These calculated values have been blurred a little, so none is exact

{"formula": "Al2O3", "sg": "R-3c", "case": "Pt_i [+2], corundum, unpaired electrons: 2", "xc": "approximate HSE06", "remark": "If the spin changes on the way, to 0 unpaired electrons, the barrier in r2SCAN could be as low as 1.50 eV; If the spin changes on the way, to 0 unpaired electrons, the barrier in HSE06 could be as low as 1.47 eV", "migration barrier (in all three dimensions) [eV]": 2.29}
{"formula": "zinc-blende BAs", "case": "interstitially diffusing Cu in the +1 charge state", "xc": "approximate r2SCAN", "migration enthalpy (in all three dimensions) [eV]": 1.34}